Rough figures, taken from calculations and perturbed at random.

The approximate r²SCAN value of the (+/0) charge transition level above the VBM for the Zn–Ni complex (Zn_Si–Ni_i) in c-silicon (remark: at or just beyond a band edge in HSE06) is about 0.2 eV.
Modelling migration of the Ge_Ga–V_Ga pair in wurtzite gallium nitride (P63mc, 2- charge state) with approximate r²SCAN, one finds that the 3D migration energy Em (upper bound) is about 2.86 eV.
For the C–C complex (C_As–C_As) in CuAu-type InGaAs2 (an ordered alloy) (remark: the host may rearrange around C_As–C_As(0)), the pairing energy (energy released on pairing) for neutral defects at the approximate HSE level of theory is about 0.84 eV.
Entry for Mn migration by the interstitial mechanism in BAs (F-43m, zinc-blende, charge +1, unpaired electrons: 4): approximate r²SCAN energy barrier for three-dimensional migration = about 1.66 eV.
The value we adopt for the approximate r²SCAN+rVV10 unrelaxed W_sep of Cu(110)/PbI2 monolayer is about 0.62 J m⁻².
When an interfacial Mg impurity occupying the Al, Ga or In site in the In0.5Al0.5P-on-In0.5Ga0.5P(001) heterostructure (1.55×10¹⁴ per cm²) is treated with approximate HSE, the partition energy in In0.5Al0.5P relative to In0.5Ga0.5P is about 0.19 eV.
The entry for a vacancy on the O sublattice in zircon-type hafnium silicate records the approximate PBE0 metastable (2+/+) charge transition level above the VBM as 3.62 eV.
Approximate r²SCAN puts the metastable (-/2-) charge transition level above the VBM for N on O's site next to Sr on Zr's site in monoclinic ZrO2 (P21/c) at about 1.19 eV.
In this work, the migration barrier along [0 0 1] for La_i migration in α-quartz germanium dioxide (P3121, 3+ charge state) at the approximate r²SCAN level is about 0.71 eV.
Note that the approximate r²SCAN (VASP, unrelaxed, k points: 2) shift in the Schottky barrier for electrons for P_i in the a-Ti0.50(Si,Ge)0.50 layer of a contact to Si0.5Ge0.5 (site 1, coordination 1 Ti + 2 Ge + 4 Si, sample 14) is -0.06 eV.
Result for the Ge–Mg complex (Ge_Ga–Mg_Ga) in β-gallium oxide, approximate r²SCAN level, pairing energy (energy released on pairing) for (Ge_Ga-Mg_Ga)^{+} from Ge_Ga^{+} + Mg_Ga^{0}: -0.02 eV.
In the approximate HSE description of the vacancy–H complex (V_O–H_i) in ferroelectric orthorhombic hafnium oxide, the metastable (2-/3-) charge transition level below the CBM is 0.82 eV.
At the approximate r²SCAN level, the (0/-) charge transition level above the VBM for the Al–Mg complex (Al_Hf–Mg_Hf) in monoclinic hafnium oxide (P21/c) (remark: the host may rearrange around Al_Hf–Mg_Hf(0); the host may rearrange around Al_Hf–Mg_Hf(-1)) is 0.61 eV.
Checked the approximate r²SCAN+rVV10 with HSE06 band edges VBO (HfS2 relative to HfSSe) for the HfSSe/HfS2 vdW heterojunction (remark: this method failed a lab check: barrier for holes) and got about -0.33 eV.
System: H in an interfacial interstitial site of the Si0.5Ge0.5/Si(001) heterostructure (1.69×10¹⁴ per cm²) (remark: the alloy is an ordered stand-in); functional: approximate HSE; E(interstitial in Si0.5Ge0.5 bulk) − E(main interface site): about 0.09 eV.
Note on the MoSe2/GaS vdW heterojunction: CBO (MoSe2 relative to GaS) with approximate r²SCAN+rVV10 with HSE06 band edges is about -0.1 eV.
The entry for Nb in Ru at 600 K records the approximate r²SCAN lowest site segregation energy ΔE_seg as -0.1 eV.
Applied to the PdS2/HfSSe vdW heterojunction, approximate r²SCAN+rVV10 with HSE06 band edges gives the CBO (PdS2 relative to HfSSe) as 0.80 eV.
